Compound  Theory  Unrelaxed work of separation [J/m²]
1L Sb2Te3 in contact with Ti(11-20)  ML-r2SCAN+rVV10  5.21
1L α-In2Se3 (octahedral In down) in contact with TaSe2  ML-r2SCAN+rVV10  0.24
1L BiOBr in contact with Sb(01-12)  ML-r2SCAN+rVV10  0.27
1L MoSSe (Se side down) in contact with TiSe2  ML-r2SCAN+rVV10  0.28
1L WSe2 in contact with Ca2N  ML-r2SCAN+rVV10  1.44
1L WSSe (Se side down) in contact with graphite  ML-r2SCAN+rVV10  0.33
1L GaSe in contact with Sb(01-12)  ML-r2SCAN+rVV10  0.29
monolayer SnS on Mg(0001)  ML-r2SCAN+rVV10  0.54